Estimates from a network trained on simulations (not first-principles results):

Calculations on the InxGa1−xP (x = 0.5)–Al0.4375Ga0.5625As0.8125P0.1875 heterointerface on a (001) GaAs substrate with ML-HSE06 + SOC (remark: this method failed a lab check) yield a barrier height for electrons going from In0.5Ga0.5P to Al0.4375Ga0.5625As0.8125P0.1875 of 0.14 eV.